Machine-learning estimates, not calculations

Compound & Space group & Case & Functional & Migration barrier [eV] \\
\hline
SiC & F$\bar{4}$3m, no. 216 & migration of the N interstitial, 3C, 1- charge state & ML-estimated HSE06 & 2.47 \\
TaLiO$_{3}$ & R3c, no. 161 & migration of the Sb interstitial, rhombohedral, 1+ charge state & surrogate HSE06 & 1.12 \\